1. Rh5Sn10Zn6Y9 [Pnma]: ML-r²SCAN bulk modulus K 90 GPa
2. Hg6H12NiO14Se2 [P-1]: ML-r2SCAN+U+rVV10 and HSE06 optical permittivity ε_opt 3.59
3. La0.5Y0.5ScO3/KNbO3 heterostructure (substrate: CaSn0.25Ti0.75O3(001)): an ML model of a dielectric-dependent hybrid+SOC (remark: this method failed a lab check) VBO (La0.5Y0.5ScO3 − KNbO3) 0.15 eV
4. Si-terminated CoSi(111)/Pd(001) interface: ML-r2SCAN+rVV10 (remark: this method failed a lab check) W_sep 4.02 J/m^2
5. Ga3Sc13Sr3N20 [P-1]: ML-r²SCAN electron effective mass 2.47 m_e
6. Ir2HgSc2 (010) [C2/c]: ML-r²SCAN γ_surf 1.37 J/m^2
7. GaAs0.625Sb0.375/In0.125Al0.375Ga0.5As0.4375P0.5625 heterostructure (substrate: Ge(110)): ML-HSE06+SOC (remark: this method failed a lab check) CBO (In0.125Al0.375Ga0.5As0.4375P0.5625 − GaAs0.625Sb0.375) 0.20 eV
8. c-BN(001) covered by ZrGe2: ML-r2SCAN with HSE06 band edges (remark: this method failed a lab check) n-type barrier height 3.32 eV
9. C12H14Br2N2Zn [C2/c]: ML-r2SCAN+rVV10 electron effective mass 5.8 m_e
10. Al0.75Ga0.25P/CdS on Al0.625Ga0.375P(001): ML-HSE06+SOC (remark: this method failed a lab check) VBO (Al0.75Ga0.25P − CdS) 0.43 eV
11. TaZr14Sc [Amm2]: ML-r²SCAN ħω_p 2.51 eV
12. 4H-SiC with an a-HfGeO4 overlayer: ML-r2SCAN with hybrid band edges (remark: a learned potential made the glass; this method failed a lab check) conduction band offset (CBO, HfGeO4 minus 4H-SiC) 0.59 eV
13. Al2CaCl8 [C2/m]: ML-r2SCAN+rVV10 effective mass of holes 5.7 m_e
14. rutile-type TiO2(101)/NiAl(110) interface: ML-r2SCAN+rVV10 with HSE06 band edges n-type barrier height 0.39 eV
15. tetragonal HfSiS(001)/tetragonal CuAu(101) junction: ML-r2SCAN+rVV10 (remark: this method failed a lab check) W_sep 0.95 J/m^2
16. HfNa2TeO6 [R-3]: ML-r²SCAN modulus of rigidity (G) 93 GPa